Surrogate-model predictions

tetragonal IrO2 (110) grown on cubic V3Sn (100) by ML-predicted r2SCAN+rVV10 → work of interfacial separation 4.4 J m⁻²
rhombohedral RbLuSe2 (0001) grown on cubic Cs2ZrCl6 (110) by ML-predicted r2SCAN+rVV10 → work of interfacial separation 0.2 J m⁻²
NiAl (110)/Zr-terminated CaZrO3 (010) (orthorhombic perovskite structure) by ML-predicted r2SCAN+rVV10 (remark: this method failed a lab check: a work of adhesion's change between two substrates) → work of separation (WoS) 1.3 J m⁻²
cubic PrHg (110) grown on hexagonal Mo2GaC (10-10) by ML-predicted r2SCAN+rVV10 → work of interfacial separation 1.9 J m⁻²
cubic ScPdSb (100) grown on tetragonal AgLaOS (001) by ML-predicted r2SCAN+rVV10 → work of interfacial separation 1.6 J m⁻²
I4/m Nb4N5(001) on P212121 ZnO2H2(001) by ML-predicted r2SCAN+rVV10 (remark: this method failed a lab check: work of separation) → work of interfacial separation 1.6 J m⁻²
tetragonal BaNb7O9 (001) grown on cubic BaMoO3 (111) by ML-predicted r2SCAN+rVV10 → work of interfacial separation 1.8 J m⁻²
tetragonal CdSiAs2 (101) grown on cubic LiI (110) by ML-predicted r2SCAN+rVV10 → work of interfacial separation 0.4 J m⁻²